ML estimates for materials that may not exist (not calculations):

With ML-r2SCAN, we obtain for a (001)-oriented intermetallic Y₃ReFe₃ surface (Cmcm) a work function φ of 3.21 eV.
With ML-HSE06 with spin–orbit coupling, we obtain for In0.4375Ga0.5625Sb/In0.0625Al0.4375Ga0.5Sb on GaSb(001) (remark: this method failed a lab check) a barrier height for electrons going from the first layer to the second layer of 0.49 eV.
Calculations on C₁₂H₈Br₂N₄Ni (Pnnm) with ML-r²SCAN+rVV10 yield a formation energy of 0.00 eV/atom.
Calculations on intermetallic Ba₅MgCu₂ (P312) with ML-r2SCAN yield an intraband plasma frequency of 1.55 eV.
Calculations on magnesium zinc titanium oxide (Mg₃ZnTi₂O₈) (Pmc2₁) with ML-r²SCAN+U, with HSE06's ε∞ yield an ε(0) of 24.7.
Calculations on PuCo2Si2 (I4/mmm) with ML-r2SCAN yield an intraband plasma frequency of 2.87 eV.
Calculations on BaAg₂SiSe₄ (I4̄2m) with ML-r2SCAN yield an estimated E_gap of 0.75 eV.
With ML-r2SCAN, we obtain for Ta3Sn on AlGaAs2(001) an interface energy E_int of 0.82 J m⁻².
Calculations on the β-(InₓGa₁₋ₓ)₂O₃ (x = 0.125)/β-AlGaO₃ heterojunction on β-Al₁.₅Ga₀.₅O₃(2̄01) with an ML model of a dielectric-dependent hybrid with spin–orbit coupling (remark: this method failed a lab check) yield a barrier height for holes going from the first layer to the second layer of 0.41 eV.
With ML-r²SCAN+rVV10, we obtain for amorphous 53.2SiO₂·40.4ZrO₂·6.4Y₂O₃ (remark: a learned potential made the glass) a ρ of 3.82 g cm⁻³.
Calculations on the N(O) defect in dizinc stannate (Imma) (in the growth that favours it most) with ML-r²SCAN with HSE06 band edges (remark: further charges may be stable) yield a defect formation energy E^f for a mid-gap Fermi level of 2.76 eV.
With ML-r2SCAN, we obtain for a (105)-oriented Be₂BPN₄ surface (I4̄) a surface energy of 3.09 J m⁻².
Calculations on the aluminum nitride (101̄0)–LaOs₂ interface with ML-r2SCAN yield an interface energy E_int of 1.52 J m⁻².
With ML-r²SCAN+rVV10 with HSE06 band edges, we obtain for a film of copper indium telluride (110) on copper gallium sulfide (110) a barrier height for holes going from the film to the substrate of 0.63 eV.
Calculations on the La–Ir antisite pair in intermetallic LaIrIn₅ (P4/mmm) (charge: 0) with ML-r2SCAN yield a defect formation energy E_form of a closely spaced antisite pair of 3.30 eV.
Calculations on Ra4PdTaO8 (Cmmm) with ML-r2SCAN (remark: without LO-TO splitting) yield a highest-frequency Γ mode without LO–TO splitting of 742 1/cm.
Calculations on the (201) face of indium gallium oxide (InGaO₃) (Pnma) (from the bulk band edges) with ML-HSE06 yield an ionisation energy of 8.19 eV.
With ML-r²SCAN+rVV10, we obtain for Li14Mg2Te9 (P-1) an effective mass of a hole (m*h) of 1.05 m_0.
With ML-HSE06 with spin–orbit coupling, we obtain for GaAs0.9375Sb0.0625/Ge on GaAs(001) (remark: this method failed a lab check) a barrier height for holes going from the first layer to the second layer of -0.45 eV.
With ML-HSE06, we obtain for Y₃Zr₂ScGaSe₃ (C2) an estimated E_gap of 0.00 eV.
With ML-r2SCAN, we obtain for barium lanthanum oxide (BaLaO₂) (I4₁/amd) a formation energy of -2.92 eV/atom.
With an ML model of the study of a defect (r²SCAN+rVV10, against HSE06's band edges), we obtain for the F(Te) defect in cadmium zinc telluride (Cd₃ZnTe₄) (I4̄2m) (remark: further charges may be stable) a ΔEf of the defect at midgap under optimal growth conditions for its formation of 1.51 eV.
Calculations on Re₃La/amorphous silica with ML-r2SCAN (remark: a learned potential made the glass) yield an unrelaxed work of adhesion of 2.02 J m⁻².
With ML-r²SCAN+rVV10, we obtain for Mg₂SiS₂O₆Cl₈ (C2/m) an estimated E_gap of 4.64 eV.
With ML-r2SCAN, we obtain for Nb2Al2ReTe4Mo2Ru (P4/m) a formation energy of -0.35 eV/atom.
With an ML model of the study of adsorption in HSE06+D4 (starting from r²SCAN's structures), we obtain for the (201) face of strontium cadmium oxide (Sr₃CdO₄) (Cmmm) a H₂O adsorption energy (HSE06+D4) of -0.82 eV.
With ML-r²SCAN+rVV10, we obtain for amorphous Ag5Te69S26 (remark: a learned potential made the glass) a ρ of 5.28 g cm⁻³.
Calculations on the tantalum(110)/fluorite-type lead fluoride (110) interface with ML-r²SCAN+rVV10 with HSE06 band edges yield a barrier height ΦBn of 2.19 eV.
With ML-r2SCAN, we obtain for Ac2S6O21 (P21/m) an estimated E_gap of 6.27 eV.
With ML-r²SCAN+rVV10, we obtain for the (0001) surface of Na2TlYCl6 (R-3) (from the bulk band edges) an ionisation energy of 6.84 eV.
Calculations on I-4 Cu2ZnSnSe4(100) on Fd-3m Si(111) with ML-r²SCAN+rVV10 with HSE06 band edges yield a barrier height for holes going from the film to the substrate of -0.07 eV.
Calculations on the (112̄2) face of zirconium selenide (Zr₃Se₅) (P3m1) with ML-r²SCAN+rVV10 yield a surface energy of 0.58 J m⁻².